Estimated by a model fitted to DFT

Compound	Method	Remark	Result
interface between zinc(0001) and Ti-terminated titanium diboride (0001)	ML-r²SCAN+rVV10	this method has passed no lab check, and failed one on pairs that react	interface separation energy 3.54 J m-2
hexagonal zirconium diboride (10$\bar{1}$1)/cubic thallium bromide (110) interface	ML-r²SCAN+rVV10	this method failed a lab check: work of separation	work of separation per unit area 0.97 J m-2
Pm-3m TmTl(110) on R-3m NaN3(01-12)	ML-r²SCAN+rVV10	this method failed a lab check: work of separation	work of separation per unit area 1.15 J m-2
α-Al(100)/rhombohedral nickel subsulfide (01$\bar{1}$2) interface	ML-r²SCAN+rVV10	-	work of separation per unit area 2.94 J m-2
hexagonal close-packed osmium(0001)/rhombohedral RbTbSe$_{2}$(10$\bar{1}$1) interface	ML-r²SCAN+rVV10	this method failed a lab check: work of separation	work of separation per unit area 1.09 J m-2
rhombohedral gallium oxide (10$\bar{1}$1)/hexagonal magnesium telluride (10$\bar{1}$0) interface	ML-r²SCAN+rVV10	-	work of separation per unit area 1.27 J m-2
interface between strontium(001) and yttrium orthoaluminate (100)	ML-r²SCAN+rVV10	this method failed a lab check: a work of adhesion's change between two substrates	interface separation energy 0.89 J m-2
interface between cerium(001) and TaN-terminated ε-TaN-type tantalum nitride (0001)	ML-r²SCAN+rVV10	this method has passed no lab check, and failed one on pairs that react	interface separation energy 4.04 J m-2
cubic hafnium dodecaboride (110)/cubic carbon(100) interface	ML-r²SCAN+rVV10	this method failed a lab check: work of separation	work of separation per unit area 6.05 J m-2
double perovskite tricalcium tungstate (010)/cubic copper niobium sulfide (110) interface	ML-r²SCAN+rVV10	-	work of separation per unit area 1.13 J m-2
P-3m1 Sb2Te(0001) on Fm-3m LaMg3(100)	ML-r²SCAN+rVV10	-	work of separation per unit area 1.9 J m-2
cubic boron arsenide (111)B/rhombohedral RbErO$_{2}$(0001) interface	ML-r²SCAN+rVV10	-	work of separation per unit area 0.53 J m-2
orthorhombic IrGe(101)/rhombohedral KNdTe$_{2}$(10$\bar{1}$1) interface	ML-r²SCAN+rVV10	this method failed a lab check: work of separation	work of separation per unit area 1 J m-2
P63/mmc V2GaC(0001) on P-3c1 Mg4Ta2O9(0001)	ML-r²SCAN+rVV10	this method failed a lab check: work of separation	work of separation per unit area 2.65 J m-2
C2/m Pt3Si(11-1) on Fdd2 PdF4(010)	ML-r²SCAN+rVV10	this method failed a lab check: work of separation	work of separation per unit area 3.39 J m-2
cubic strontium chloride (111)/orthorhombic tetraindium tritelluride (010) interface	ML-r²SCAN+rVV10	-	work of separation per unit area 0.18 J m-2
bcc chromium(110)/tetragonal V$_{3}$B$_{2}$(100) interface	ML-r²SCAN+rVV10	-	work of separation per unit area 5.04 J m-2
cubic lithium bromide (110)/tetragonal barium titanate (110) interface	ML-r²SCAN+rVV10	-	work of separation per unit area 1.17 J m-2
cubic aluminum arsenide (110)/tetragonal strontium orthotitanate (001) interface	ML-r²SCAN+rVV10	-	work of separation per unit area 1.1 J m-2
interface between magnesium(0001) and polar orthorhombic hafnia-type hafnium oxide (210)	ML-r²SCAN+rVV10	this method failed a lab check: a work of adhesion's change between two substrates	interface separation energy 1.15 J m-2
cubic HfW$_{2}$(110)/monoclinic lanthanum tantalate (100) interface	ML-r²SCAN+rVV10	this method failed a lab check: work of separation	work of separation per unit area 2.06 J m-2
body-centered cubic niobium(100)/hexagonal calcium monophosphide (10$\bar{1}$0) interface	ML-r²SCAN+rVV10	this method failed a lab check: work of separation	work of separation per unit area 2.39 J m-2
α-Zn$_{2}$SiO$_{4}$(11$\bar{2}$0)/trigonal Ge$_{2}$As$_{2}$Te$_{5}$(0001) interface	ML-r²SCAN+rVV10	-	work of separation per unit area 0.45 J m-2
cubic strontium oxide (100)/tetragonal zinc thiogallate (100) interface	ML-r²SCAN+rVV10	-	work of separation per unit area 0.37 J m-2
cubic gallium antimonide (111)A/hexagonal lanthanum fluoride selenide (0001) interface	ML-r²SCAN+rVV10	-	work of separation per unit area 0.84 J m-2
hexagonal titanium(0001)/hexagonal dysprosium(10$\bar{1}$0) interface	ML-r²SCAN+rVV10	-	work of separation per unit area 2.82 J m-2
cubic ruthenium aluminide (111)/monoclinic Hf$_{2}$Te(001) interface	ML-r²SCAN+rVV10	-	work of separation per unit area 2.79 J m-2
monoclinic cobalt monogermanide (110)/tetragonal copper zinc germanium sulfide (001) interface	ML-r²SCAN+rVV10	this method failed a lab check: work of separation	work of separation per unit area 1.06 J m-2
cubic copper(I) chloride (110)/cubic barium fluoride (110) interface	ML-r²SCAN+rVV10	-	work of separation per unit area 0.2 J m-2
cubic cobalt disilicide (110)/L12-ordered CuAu$_{3}$(110) interface	ML-r²SCAN+rVV10	-	work of separation per unit area 2.56 J m-2
rhombohedral Bi$_{4}$Se$_{3}$(0001)/orthorhombic zirconium digermanide (001) interface	ML-r²SCAN+rVV10	-	work of separation per unit area 0.69 J m-2
interface between iron(110) and rhenium trioxide (110)	ML-r²SCAN+rVV10	this method has passed no lab check, and failed one on pairs that react	interface separation energy 1.5 J m-2